Ba2Cr2O5 (space group Ima2) by ML-hybrid DFT (HSE06) → electronic permittivity 4.43
monolayer WSSe (Se side down) contacted by Al(100) by ML-r²SCAN+rVV10 with HSE06 band edges (remark: this method failed a lab check) → electron barrier 1.07 eV
amorphous Ti57Nb23Sc15Zr5 oxide by ML-DFT (r2SCAN) (remark: a learned potential made the glass) → static dielectric constant 27.6
Na2Tl2GeS6 (space group F-43m, #216) by ML-DFT (r2SCAN) (remark: without LO-TO splitting) → highest zone-center phonon 360 cm-1
Li2BaGeO4 (space group I-42m, #121) by ML-DFT (r2SCAN) → shear modulus 41.7 GPa
film of amorphous BaSiO3 on 4H-SiC by ML-r²SCAN with hybrid band edges (remark: a learned potential made the glass; this method failed a lab check) → electron barrier 1.41 eV
HoBiS3 (space group R3c) by ML-hybrid DFT (HSE06) (remark: 4f levels left out) → predicted band gap 2.51 eV
Mg6N2Te3 (space group R-3c, #167), (10-14) facet by ML-DFT (r2SCAN) → ionization potential 4.78 eV
Li2AgBi3Se6 (space group C2/m, #12), (20-1) facet, from the bulk band edges by ML-hybrid DFT (HSE06) → ionization potential 4.76 eV
AlxGa1−xSb (x = 0.375)/In0.25Al0.6875Ga0.0625As heterojunction on a (001) In0.9375Al0.0625As substrate by ML-HSE06 + SOC (remark: this method failed a lab check) → electron barrier from the first layer into the second -0.42 eV
ScIn3 on GaN(0001) by ML-r²SCAN with HSE06 band edges (remark: this method failed a lab check) → electron barrier 0.84 eV
Rb2Ba2Lu2SeSO12 (space group P-1), (3-11) surface, from the bulk band edges by ML-DFT (r2SCAN) → ionization potential 5.06 eV